Estimated by a model fitted to DFT

TiO2 [P42/mnm], F migration by the vacancy mechanism, rutile, on O's site, paired with a vacancy of O, charge +3 | surrogate HSE06 | migration barrier 1.13 eV